Machine-learning estimates, not calculations

Within ML-estimated r2SCAN+rVV10, P6/mmm TaB2(10-11) on Pm-3m TmAu(111) is found to have an interface separation energy of 2.64 J/m2.

tetragonal CrO₂(110)/TaN(112̄0) [P6̄2m] was studied in ML-estimated r2SCAN+rVV10, where its interface separation energy equals 1.19 J/m2.

Cmce Ga(111) on Cmcm VB(001) was studied in ML-estimated r2SCAN+rVV10, where its interface separation energy equals 3.97 J/m2.

ZrC(001) covered by Rh(001) was studied in ML-estimated r2SCAN+rVV10 (remark: this method has passed no lab check, and failed one on pairs that react), where its work of interfacial separation per unit area equals 3.72 J/m2.